Machine-learning estimates, not calculations

{"formula": "cubic GaAs", "case": "1NN complex of the F-on-As substitution with Ga occupying one As site", "xc": "ML-HSE06", "complex binding energy with E_F at the conduction band's bottom [eV]": 0.48}
{"formula": "m-HfO2", "case": "arsenic atom occupying an oxygen site next to magnesium substituting for hafnium", "xc": "surrogate HSE06", "neutral complex dissociation energy [eV]": 4.05}